Estimates, from a fitted model

ML-estimated fundamental gap [electron volts]
orthorhombic K$_{2}$CdSi$_{3}$S$_{8}$ (P2$_{1}$2$_{1}$2$_{1}$) is 3.6
ZrCoS3 (Pnma, orthorhombic) is 0.78
Sn$_{2}$SbS$_{1.36}$Se$_{0.64}$I$_{3}$ is 1.6
NaLa$_{2}$TaSe$_{6}$ is 1.1
Cs2KPCl6 is 3.4
MnP$_{2}$ is 0.38
Li$_{2}$Al$_{2}$GeS$_{6}$ is 3.8
KNa$_{0.12}$Ag$_{1.88}$SbS$_{4}$ is 2.2
tetragonal TmVSe$_{0.6}$O$_{3.4}$ (I4$_{1}$/amd) is 2.3
Ir$_{0.67}$S$_{1.96}$Se$_{0.04}$ is 1.6
KFeP is 0.59
monoclinic Bi$_{0.06}$PPb$_{0.94}$S$_{3}$ (P2$_{1}$/c) is 2.4
Y2MnPtO6 is 1.7
HfGeSe$_{3}$ is 1.1
KHgAuS2 (Cmme) is 2.5
ErAgO$_{2}$ is 3.6